Machine-learning estimates, not calculations

We ran estimated HSE on N at an interstitial site adjacent to a N substitutional on O in monoclinic hafnium dioxide (remark: shallow levels aren't counted) and found that its trap level E_t − E_v (4+/6+) is 0.53 eV. We ran ML-predicted HSE on interstitial Cr next to interstitial Ni in alpha-Al2O3 (R-3c) (remark: shallow levels aren't counted) and found that its trap level E_t − E_v (1-/0) is 7.38 eV.